Estimates for ideal, clean interfaces

Crystal  Method  Remark  Interfacial work of separation [J m-2]
cubic CdS(110) on a CaPdF6(01-12) substrate  ML-predicted r2SCAN+rVV10  -  0.59
P21/m TaSe3(10-1) on P42/mnm Ti2N(110)  ML-predicted r2SCAN+rVV10  -  3.27
NbO(100) on a CoAl(100) substrate  ML-predicted r2SCAN+rVV10  -  5.04
Pm-3m LuMg(111) on R-3m Bi(0001)  ML-predicted r2SCAN+rVV10  -  2.05
Co2B(110) on a tetragonal ZrO2(101) substrate  ML-predicted r2SCAN+rVV10  this method failed a lab check: work of separation  2
LaRu2(110) on an AlTi4N3(0001) substrate  ML-predicted r2SCAN+rVV10  -  4.49
Ni3S2(10-11) on a Ta3N5(001) substrate  ML-predicted r2SCAN+rVV10  this method failed a lab check: work of separation  1.11
Ni3Si(110) on a Hf3AlN(021) substrate  ML-predicted r2SCAN+rVV10  -  4.97
VIr3(110) on an Ag(100) substrate  ML-predicted r2SCAN+rVV10  -  3.18
P42/n Zr3Si(110) on Pnna SnWO4(010)  ML-predicted r2SCAN+rVV10  this method failed a lab check: work of separation  2.41
SnO(001) on a TiO2(112) (I41/amd) substrate  ML-predicted r2SCAN+rVV10  -  0.45
Cu(111) on a CaCd2Sb2(01-11) substrate  ML-predicted r2SCAN+rVV10  this method failed a lab check: work of separation  1.46